| crystal | space group | functional | V-number |
|---|---|---|---|
| BiTiNbO6 | P-31c | ML-r2SCAN shifted to the HSE06 gap with spin–orbit coupling | 14 |
| K2NaH3 | P63/mmc, No. 194 | ML-r2SCAN+rVV10 shifted to the HSE06 gap | 19 |